# ML estimates for known or invented materials

KV2F12 [Cc, no. 9] by ML-r2SCAN+rVV10 -> B 12 GPa